# Approximate values from a learned model (not calculations)

NdCrOS2 (P-1) by ML-HSE06 (remark: 4f levels left out) => predicted electronic band gap 1.69 eV